Surrogate-model predictions

formula  functional  work of separation [J/m²]
monoclinic Ga<sub>2</sub>O<sub>3</sub>(100)/tetragonal Tb<sub>2</sub>O<sub>2</sub>Te(103) interface  ML-r²SCAN+rVV10  0.97